# Properties predicted by machine learning for real and hypothetical materials (not simulated directly)

Compound	Functional	Gibbs free energy of grain boundary segregation [eV]
Bi-doped Ta at 400 K	ML-DFT-r2SCAN	-0.77
In in Ag at 600 K	ML-DFT-r2SCAN	-0.12
S-doped Cu at 700 K	ML-DFT-r2SCAN	-0.96
Li-doped Pd at 650 K	ML-DFT-r2SCAN	-0.01
Bi-doped Mo at 400 K	ML-DFT-r2SCAN	-1.65
Sr-doped Ru at 800 K	ML-DFT-r2SCAN	-1.65
I-doped Ag at 400 K	ML-DFT-r2SCAN	-0.70
Pt in hcp Co at 900 K	ML-DFT-r2SCAN	-0.24
Pt-doped Rh at 600 K	ML-DFT-r2SCAN	-0.22
Pt in W at 550 K	ML-DFT-r2SCAN	-1.75
Br-doped Rh at 500 K	ML-DFT-r2SCAN	-1.43
Zn in hcp Co at 450 K	ML-DFT-r2SCAN	-0.13
Sn-doped Cu at 800 K	ML-DFT-r2SCAN	-0.60
Ta-doped Ti at 500 K	ML-DFT-r2SCAN	-0.21
Sr-doped Ru at 600 K	ML-DFT-r2SCAN	-1.67
S-doped Ru at 550 K	ML-DFT-r2SCAN	-1.68
Mo in Ru at 800 K	ML-DFT-r2SCAN	-0.15
Ni in Au at 700 K	ML-DFT-r2SCAN	-0.17
Ta in Ti at 400 K	ML-DFT-r2SCAN	-0.20
Mg-doped Pt at 450 K	ML-DFT-r2SCAN	0.00
In in Ni at 750 K	ML-DFT-r2SCAN	-0.73
Bi-doped Ni at 850 K	ML-DFT-r2SCAN	-1.14
Sn-doped Ag at 900 K	ML-DFT-r2SCAN	-0.13
Fe-doped Cu at 800 K	ML-DFT-r2SCAN	-0.14
Sc-doped Cu at 900 K	ML-DFT-r2SCAN	-0.78
Cl-doped Ta at 600 K	ML-DFT-r2SCAN	-1.94
Br-doped Cu at 550 K	ML-DFT-r2SCAN	-1.14
Li-doped Cu at 400 K	ML-DFT-r2SCAN	-0.28
B-doped Ti at 550 K	ML-DFT-r2SCAN	-0.40
Sb in Pd at 600 K	ML-DFT-r2SCAN	-0.36
O-doped Co at 650 K	ML-DFT-r2SCAN	-1.02
Ba-doped Ag at 850 K	ML-DFT-r2SCAN	-1.30